Machine-learning estimates, not calculations

1. Fm-3m ScSb(100) on Pm-3m LaCd(100): estimated r²SCAN+rVV10 work per unit area to separate the interface into two free surfaces 1.56 J m-2